monoclinic Al4 Po1 Sr2 Te7 (space group #5) / ML-r2SCAN+rVV10 / splitting between the lowest and second-lowest conduction bands 0.33 eV
rhombohedral Cr1 Fe5 Pt13 (space group #160) / ML-r²SCAN / DOS at E<sub>F</sub> 0.693 per eV per atom
ZrC on a SiGe(110) substrate / ML-r2SCAN with HSE06 band edges (remark: this method failed a lab check) / barrier height Φ<sub>Bp</sub> 0.39 eV
tetragonal Al1 Mo3 W4 (space group #140) / ML-r²SCAN / magnetization 0.024 T
rhombohedral Ba7 Er14 Pu1 Y7 (space group #166) / ML-r²SCAN / C<sub>33</sub> 55 GPa
orthorhombic Ag5 Mg5 Ti2 (space group #47) / ML-r²SCAN / ν 0.297
SnSiTe (space group P4/nmm) / ML-r2SCAN+rVV10 / F<sub>vib</sub> including zero-point energy at 50 K 26.9 meV per atom
triclinic Ag5 Au4 Li1 (space group #2) / ML-r²SCAN / real part of the dielectric function at 633 nm -15.6